Machine-learning estimates, not calculations

## 4H-SiC [P63mc], complex of Co at a site normally held by Si and Cl substituting for C at nearest-neighbour separation
ML-estimated HSE06 results
remark: shallow levels aren't counted
0/-1 level relative to the VBM: 2.97 eV

## bixbyite Y2O3, Nb_Y-Co_i complex
surrogate HSE06 results
reaction energy gain for Nb_Y(0) + Co_i(0) → Nb_Y–Co_i(0): 0.53 eV

## HfO2, Ru(i)^0, polar orthorhombic
estimated r2SCAN results
rate-limiting migration barrier: 1.97 eV

## zinc-blende InP, F on P's site next to a vacancy of P
surrogate HSE06 results
binding energy associated with F_P(+2) + v_P(+1) → F_P–v_P(+3): -0.08 eV

## BN [F-43m], La_B-F_i complex
estimated HSE06 results
pair binding energy for a Fermi level at mid-gap: 1.12 eV

## rock-salt MgO, Cd on Mg's site next to Ga on Mg's site
ML-predicted HSE06 results
remark: shallow levels aren't counted
location of ε(+2/+1) above the valence band edge: 0.56 eV

## sinoite (Si2N2O), Te on the N site next to a Li interstitial
ML-estimated HSE06 results
binding energy (positive if they attract) (Fermi level at the valence band's top): -0.83 eV

## YF3 [Pnma], N migration by the vacancy mechanism, orthorhombic, on F's site, paired with a vacancy of F, charge -1
surrogate r2SCAN results
migration barrier: 0.86 eV

## wurtzite AlN, nearest-neighbour configuration of Si occupying one N site and substitutional Si on the Al site
ML-estimated HSE06 results
binding energy associated with Si_Al(+1) + Si_N(0) → Si_Al–Si_N(+1): 0.73 eV

## quartz (SiO2) [P3221], single F atom replacing O in the first coordination shell of one Zn atom in place of a host Si atom
ML-HSE06 results
binding energy (attraction positive) for F_O(+1) + Zn_Si(0) → F_O–Zn_Si(+1): 1.64 eV

## quartz-type GeO2, tin on the germanium site paired with yttrium replacing a germanium atom
surrogate HSE06 results
binding energy associated with Sn_Ge(0) + Y_Ge(-1) → Sn_Ge–Y_Ge(-1): -0.05 eV

## GaSb [F-43m], Zr_i carrying total charge 0, zinc-blende
ML-predicted HSE06 results
activation energy for migration: 1.52 eV

## BAs [F-43m], interstitial Ta diffusion, zinc-blende, charge +3
surrogate r2SCAN results
migration enthalpy: 2.34 eV

## β-Ga2O3, single C atom replacing Ga and Y substituting for Ga on neighbouring sites
ML-predicted HSE06 results
binding energy (positive if they attract) (Fermi level at the conduction band's bottom): 0.47 eV

## cubic In2O3, one Mn atom in place of a host In atom as a nearest neighbour of N occupying one O site
ML-HSE06 results
remark: shallow levels aren't counted
transition level above valence band (+5/+4): 0.54 eV

## Al2O3 [C2/m], Ni interstitial in the +1 charge state, θ-phase
ML-HSE06 results
migration barrier: 0.14 eV

## rutile SnO2, Na occupying one Sn site and one Li atom in an interstitial position side by side
ML-estimated HSE06 results
remark: shallow levels aren't counted
thermodynamic 0/-1 level above the valence band: 0.84 eV

## monoclinic ZrO2, diffusing C interstitials carrying total charge +2
ML-estimated r2SCAN results
activation energy for migration: 1.31 eV

## Sc2O3, As atom at an interstitial site in charge state -1, bixbyite
ML-estimated r2SCAN results
activation energy for migration: 1.17 eV

## AlAs [F-43m], S migration by the interstitial mechanism, zinc-blende, charge -2
surrogate r2SCAN results
activation energy for migration: 1.25 eV

## zinc-blende ZnSe, diffusing S interstitials [+2]
estimated r2SCAN results
diffusion barrier: 0.78 eV

## HfSiO4 [I41/amd], V_Hf vacancy beside Ga replacing a Si atom
surrogate HSE06 results
complex binding energy, Ga_Si(0) + v_Hf(+1) → Ga_Si–v_Hf(+1): 1.26 eV

## alpha-SnO [P4/nmm], extra K atom between lattice sites directly beside the Mo-on-Sn substitution
ML-predicted HSE06 results
remark: shallow levels aren't counted
transition level above valence band (+2/+1): 0.22 eV

## diamond, Zn atom occupying a C site next to a C_i interstitial
estimated HSE06 results
binding energy (positive if they attract) (between neutral defects): 4.73 eV

## Ge [Fd-3m], interstitial P atoms with charge +1, diamond-cubic
ML-predicted HSE06 results
migration barrier: 0.5 eV

## cubic GaP, nearest-neighbor pair of Mo in place of one Ga atom and As replacing a Ga atom
estimated HSE06 results
remark: shallow levels aren't counted
location of ε(+2/+1) above the valence band edge: 0.66 eV

## HfZrO4 [Pc], C_O substitution paired with strontium on the hafnium site, an ordered alloy
surrogate HSE06 results
remark: shallow levels aren't counted
0/-1 ionization level above the VBM: 3.44 eV

## diamond cubic Si [Fd-3m], Al on Si's site next to interstitial vanadium (V, which isn't a vacancy)
ML-estimated DFT-HSE06 results
binding energy Eb for neutral defects (positive means attraction): 1.69 eV

## 2H-WSe2, nearest-neighbor pair of an In atom occupying a W site and F substituting for Se
ML-HSE06 results
remark: shallow levels aren't counted
position of the 0/-1 level above the VBM: 0.12 eV

## beta-Si3N4, B at a site normally held by Si in the first coordination shell of Cr at an interstitial site
ML-HSE06 results
remark: shallow levels aren't counted
thermodynamic charge transition level (0/-1) from the valence band: 4.34 eV

## wurtzite GaN, nearest-neighbour pair of Lu at a site normally held by Ga and N at an interstitial site
surrogate HSE06 results
binding energy of the complex formed via Lu_Ga(0) + N_i(+3) → Lu_Ga–N_i(+3): 0.21 eV

## fluorite CaF2, vacancy-assisted Si on F sites (with V_F), q = +6
surrogate r2SCAN results
migration barrier: 2.6 eV